Estimated by a model fitted to DFT

Formula; Theory; Remark; Work of separation [J/m²]
Pm-3m Pd3Sn(100) on P-4m2 CdZnTe2(001) [zincblende (100)]; ML-r2SCAN+rVV10; this method failed a lab check: work of separation; 1.73